Estimated by a model fitted to DFT

ZrO2, interstitial Co with charge +3, tetragonal | surrogate HSE06 | migration barrier: 2.61 eV
3C-SiC, Si-site Co with an adjacent Si vacancy, q = +1 | estimated r2SCAN | long-range migration barrier: 5.53 eV
garnet Y3Al5O12, Be interstitial [+2] | ML-predicted HSE06 | migration barrier: 0.87 eV
ZnSe, Si_Se–V_Se pair, q = +2, zinc-blende | surrogate HSE06 | rate-limiting migration barrier: 1.48 eV
YOF, Au_int carrying total charge -1, rhombohedral | ML-predicted HSE06 | migration energy: 1.41 eV
zinc-blende CdTe, interstitial B atom in the 0 charge state | ML-predicted r2SCAN | diffusion barrier: 0.72 eV
InGaZnO4 [P2/m], Sc(i) [+3], ordered crystalline | surrogate HSE06 | migration enthalpy: 1.31 eV
θ-Al2O3, vacancy-mediated Mn_Al (V_Al partner) [-2] | estimated r2SCAN | energy barrier for diffusion (excluding formation): 2.79 eV
SiO2 [P3221], Cu migration by the interstitial mechanism, α-quartz, charge 0 | estimated r2SCAN | migration barrier: 0.14 eV
La2O3 [P-3m1], Ag in interstitial configuration with charge +2, hexagonal | ML-r2SCAN | migration barrier: 0.81 eV
GeO2 [P42/mnm], iron migration by the interstitial mechanism, rutile, charge +1 | ML-HSE06 | migration barrier: 0.37 eV
CoSi2 [Fm-3m], Co-site Li with an adjacent Co vacancy, fluorite-type | estimated r2SCAN | rate-limiting migration barrier: 2.33 eV
Si [Fd-3m], interstitial Mn atom [+3], diamond-cubic | ML-estimated r2SCAN | hopping barrier for long-range diffusion: 0.91 eV
Ga2O3 [C2/m], N_O-V_O pair with charge +3, β-phase | ML-estimated r2SCAN | migration energy: 1.98 eV
Y2O3 [Ia-3], 0 state of diffusing Ar interstitials, bixbyite | surrogate r2SCAN | diffusion barrier: 1.38 eV
Ge, interstitial Re atoms in charge state -1, diamond-cubic | ML-estimated r2SCAN | migration barrier: 0.97 eV